Estimates, from a fitted model

For each compound: ML-estimated indentation hardness [HV]; ML-estimated Young's modulus [GPa]; ML-estimated average volume per atom [Å³]; ML-estimated formation enthalpy [eV/atom]
CdB₃H₅S₈ (P2₁, no. 4) is 203 21.0 17.49 -0.44
CrYSi₄ is 942 216 15.62 -0.45
Ni₀.₂₄Pd₀.₇₆Se₂ is 263 69 20.0 -0.30
S5SiB2 (I4/mcm) is 376 35.7 21.7 -0.63
Ce0.5Gd0.5 (R-3m) is 51 43.7 33.6 -0.08
CrGd₃S₆ is 383 101 20.5 -1.98
CuCdZnTe3 is 135 51 28.4 -0.41
As₂Ni₃Pd₄ is 337 126 13.40 -0.33
Cu1.8Ag0.2ZnSnSe4 is 239 64 23.2 -0.48
Al₄Ni is 602 143 15.30 -0.32
HoIO is 320 61 23.5 -3.01
V₇.₉₂Ni₀.₀₈Cr is 381 123 13.52 -0.03
Re₃C is 1361 513 12.18 -0.10
Eu₀.₆₉Sr₀.₃₁B₆ is 2725 256 10.43 -0.51
InHoO₃ is 891 173 13.90 -2.93
Co3Ge is 527 182 11.36 -0.13